Calculated results with some random noise added

approximate HSE06 hybrid DFT gives substitutional Ga next to an interstitial H atom in diamond cubic silicon a complex binding energy (neutral pair from neutral constituents, energy cost of separating the pair) of 1.79 eV.